K6Ho21Te34Cl's ML-estimated volume per atom V₀ is 34.4 Å³ per atom.
entry: LiGe₄Pt | ML-estimated average atomic volume | 16.97 Å³
At 300 K, CsGdO₂ has an ML-estimated highest Γ-point phonon frequency of 431 cm⁻¹.
In RbLi₆TaO₆ the ML-estimated shear modulus is 62 GPa at room temperature.
The ML-estimated Debye temperature of ZrSn, for what it's worth, is 242 K.
The ML-estimated bulk modulus K of Ce₂CrSbO₇ (space group Fd-3m) equals 140 GPa.
# ML-estimated in-plane lattice constant of R-3m F₂Gd₂Ge: 3.661 Å
As for TlSnCl₃ (thallium trichlorostannate), its ML-estimated photoemission threshold is 6.36 eV.